| Crystal | Theory | Remark | Result |
|---|---|---|---|
| Dy0.5Ti0.5S1.27N0.32 deposited on InP | ML-r2SCAN with hybrid band edges | a learned potential made the glass; this method failed a lab check; 4f levels left out | conduction band offset (CBO, Dy0.5Ti0.5S1.27N0.32 relative to InP) 1.2 eV |
| Nb0.6Zr0.4O2.3 deposited on 4H-SiC | ML-r2SCAN with hybrid band edges | a learned potential made the glass; this method failed a lab check | conduction band offset (CBO, Nb0.6Zr0.4O2.3 relative to 4H-SiC) -0.1 eV |
| Nb0.9Ho0.1O1.75N0.44 deposited on InGaAs2 | ML-r2SCAN with hybrid band edges | a learned potential made the glass; this method failed a lab check; 4f levels left out | conduction band offset (CBO, Nb0.9Ho0.1O1.75N0.44 relative to InGaAs2) 1.2 eV |
| Ti0.8Zr0.2O2 deposited on 1L MoTe2 | ML-r2SCAN with hybrid band edges | a learned potential made the glass; this method failed a lab check | conduction band offset (CBO, Ti0.8Zr0.2O2 relative to MoTe2) 0.0 eV |